Surrogate-model predictions for possibly hypothetical materials (not first-principles results).

- Ga3Ag20SnPd6 (Immm, orthorhombic): ML-r2SCAN imaginary part of the interband dielectric function at 1.5 eV 14
- SrCa7Pt14Au2 (Fd-3m, cubic): ML-r2SCAN imaginary part of the interband dielectric function at 1.5 eV 25
- Sr5UMn4GaW3 (Pmm2, orthorhombic): ML-r2SCAN imaginary part of the interband dielectric function at 1.5 eV 19
- ZnSc5S8 (F-43m, cubic): ML-r2SCAN imaginary part of the interband dielectric function at 1.5 eV 0.38
- Hf3MoC4 (R-3m): ML-r2SCAN imaginary part of the interband dielectric function at 1.5 eV 21
- BaZn5P6 (C2/m): ML-r²SCAN+rVV10 imaginary part of the interband dielectric function at 1.5 eV 4.3
- Au2ZnPd (P4mm, tetragonal): ML-r2SCAN imaginary part of the interband dielectric function at 1.5 eV 13
- Sc8MoGe2 (C2/m, monoclinic): ML-r2SCAN imaginary part of the interband dielectric function at 1.5 eV 23
- NbTaAl2 (I4/mmm): ML-r2SCAN imaginary part of the interband dielectric function at 1.5 eV 25
- Ca2Rh3Sb (R-3m, rhombohedral): ML-r2SCAN imaginary part of the interband dielectric function at 1.5 eV 28
- Mg3Mn4In3Ag2 (P21/m, monoclinic): ML-r2SCAN imaginary part of the interband dielectric function at 1.5 eV 31
- InZrRhIr (F-43m, cubic): ML-r2SCAN imaginary part of the interband dielectric function at 1.5 eV 17
- CaRhSn3 (I4mm, tetragonal): ML-r2SCAN imaginary part of the interband dielectric function at 1.5 eV 25
- Sr2PdIn3 (Cm): ML-r2SCAN imaginary part of the interband dielectric function at 1.5 eV 25
- Co2ZnGa (P4/mmm, tetragonal): ML-r2SCAN imaginary part of the interband dielectric function at 1.5 eV 24
- Ba2PdAl (Imma, orthorhombic): ML-r²SCAN+rVV10 imaginary part of the interband dielectric function at 1.5 eV 16
- Ti4AlGeN2 (P-6m2, hexagonal): ML-r2SCAN imaginary part of the interband dielectric function at 1.5 eV 21
- Y3TeSe2 (Immm, orthorhombic): ML-r2SCAN imaginary part of the interband dielectric function at 1.5 eV 4.6
- VFe4Al8 (I4/mmm): ML-r2SCAN imaginary part of the interband dielectric function at 1.5 eV 23
- Mn3FeCo8Sn12 (I4, tetragonal): ML-r2SCAN imaginary part of the interband dielectric function at 1.5 eV 23
- Cu2SbAs3 (Pm, monoclinic): ML-r2SCAN imaginary part of the interband dielectric function at 1.5 eV 19
- Ca2Cu3As (R-3m): ML-r2SCAN imaginary part of the interband dielectric function at 1.5 eV 19
- Ca3As2PPt3 (P6/mmm, hexagonal): ML-r2SCAN imaginary part of the interband dielectric function at 1.5 eV 12
- MgInTe2 (R-3m, rhombohedral): ML-r²SCAN+rVV10 imaginary part of the interband dielectric function at 1.5 eV 1.9
- La2Au3Zn5 (Ibam, orthorhombic): ML-r2SCAN imaginary part of the interband dielectric function at 1.5 eV 21
- TiAgBPd5 (Amm2, orthorhombic): ML-r2SCAN imaginary part of the interband dielectric function at 1.5 eV 34
- Lu3Ga5TaO14 (P321, trigonal): ML-r2SCAN imaginary part of the interband dielectric function at 1.5 eV 0.53
- Zr2V3Co (R-3m, rhombohedral): ML-r2SCAN imaginary part of the interband dielectric function at 1.5 eV 45
- CsV2S3 (Cmcm, orthorhombic): ML-r²SCAN+rVV10 imaginary part of the interband dielectric function at 1.5 eV 2.6
- Ti2VTe6 (C2/m, monoclinic): ML-r²SCAN+rVV10 imaginary part of the interband dielectric function at 1.5 eV 12
- MnAlVO9 (P4/mmm, tetragonal): ML-r2SCAN imaginary part of the interband dielectric function at 1.5 eV 1.2
- MnInCo4S8 (F-43m, cubic): ML-r2SCAN imaginary part of the interband dielectric function at 1.5 eV 7